{"compound": "monoclinic Fe(CrO3)F", "space_group": "P2_1/c", "method": "ML-hybrid DFT (HSE06)", "ε_inf": 6.12}
{"compound": "rhombohedral FeMoO3", "space_group": "R-3", "method": "ML-HSE06, on the structure from r2SCAN+U", "ε_inf": 7.03}
{"compound": "triclinic KAsP2O7", "space_group": "P-1", "method": "ML-hybrid DFT (HSE06)", "ε_inf": 2.55}
{"compound": "cubic Mg6As3P", "space_group": "Ia-3", "method": "ML-r2SCAN and r2SCAN+rVV10", "ε_inf": 7.02}
{"compound": "HfHCl3", "space_group": "Ima2", "method": "ML-hybrid DFT (HSE06)", "ε_inf": 3.30}
{"compound": "tetragonal K4Ge9O20", "space_group": "I4_1/a", "method": "ML-hybrid DFT (HSE06)", "ε_inf": 2.75}
{"compound": "tetragonal MgTiWO6", "space_group": "P4_2nm", "method": "ML-hybrid DFT (HSE06)", "ε_inf": 4.94}
{"compound": "monoclinic Cs3YGeTe3S", "space_group": "P2_1", "method": "ML-DFT (r2SCAN)", "optical dielectric constant calculated with r2SCAN": 4.97}
{"compound": "monoclinic Bi3PSe3", "space_group": "P2_1/m", "method": "ML-r2SCAN and r2SCAN+rVV10", "ε_inf": 25.5}
{"compound": "monoclinic Si2Hg3Se7", "space_group": "C2/c", "method": "ML-DFT (r2SCAN)", "ε_inf": 7.58}
{"compound": "cubic CrSi28C3", "space_group": "I-43m", "method": "ML-DFT (r2SCAN)", "ε_inf": 14.7}
{"compound": "orthorhombic PbBrF", "space_group": "P2_12_12_1", "method": "ML-DFT (r2SCAN)", "optical dielectric constant calculated with r2SCAN": 4.44}
{"compound": "monoclinic Sr15ZrNb6O32", "space_group": "P2/c", "method": "ML-DFT (r2SCAN)", "ε_inf": 3.96}
{"compound": "monoclinic Ca8YSc3Ru4O24", "space_group": "Pc", "method": "ML-r2SCANh", "ε_inf": 5.24}
{"compound": "Fr2TlBiF6", "space_group": "Fdd2", "method": "ML-hybrid DFT (HSE06)", "ε_inf": 2.66}
{"compound": "trigonal Mg3Te2S", "space_group": "P3m1", "method": "ML-r2SCAN and r2SCAN+rVV10", "ε_inf": 4.70}
{"compound": "V3O4H2", "space_group": "Pmn21", "method": "ML-hybrid DFT (HSE06)", "ε_inf": 7.05}
{"compound": "monoclinic C8H11N4NaO8", "space_group": "P2_1/c", "method": "ML-DFT (r2SCAN)", "optical dielectric constant calculated with r2SCAN": 2.68}
{"compound": "Mg6FeNiSe4O4", "space_group": "P-1", "method": "ML-r2SCAN+U and PBEsol+U", "ε_inf": 6.29}
{"compound": "orthorhombic Y3CrS6", "space_group": "Pnnm", "method": "ML-r2SCAN and HSE06", "ε_inf": 7.52}
{"compound": "monoclinic Zn2In2O5", "space_group": "P2_1/m", "method": "ML-hybrid DFT (HSE06)", "ε_inf": 3.95}
{"compound": "tetragonal ZnGa2GeN4", "space_group": "P-4m2", "method": "ML-DFT (r2SCAN)", "optical dielectric constant calculated with r2SCAN": 5.65}
{"compound": "triclinic C5H12CuBrN2In", "space_group": "P-1", "method": "ML-r2SCAN and r2SCAN+rVV10", "ε_inf": 3.04}
{"compound": "triclinic K6FeO4", "space_group": "P-1", "method": "ML-r2SCAN+U and HSE06", "ε_inf": 2.87}
{"compound": "rhombohedral CdGa4Sb4Se", "space_group": "R3m", "method": "ML-r2SCAN and r2SCAN+rVV10", "ε_inf": 13.2}
{"compound": "tetragonal AgMg2InS4", "space_group": "I-42m", "method": "ML-hybrid DFT (HSE06)", "ε_inf": 4.63}
{"compound": "Fr6Ba2Na4Tc3F22", "space_group": "P-1", "method": "ML-hybrid DFT (HSE06)", "ε_inf": 2.45}
{"compound": "monoclinic Ba8Sn7O22", "space_group": "C2/m", "method": "ML-r2SCAN+U and PBEsol+U", "ε_inf": 4.39}
{"compound": "TaMnHS3Br3", "space_group": "P21/c", "method": "ML-DFT (r2SCAN)", "optical dielectric constant calculated with r2SCAN": 5.09}
{"compound": "CsAuF4", "space_group": "I4/mcm", "method": "ML-hybrid DFT (HSE06)", "ε_inf": 2.22}
{"compound": "monoclinic Ba3Ga2Se2Cl4", "space_group": "C2/m", "method": "ML-HSEsol", "ε_inf": 4.15}
{"compound": "orthorhombic Ti2GeO6", "space_group": "Pbcn", "method": "ML-hybrid DFT (HSE06)", "ε_inf": 5.25}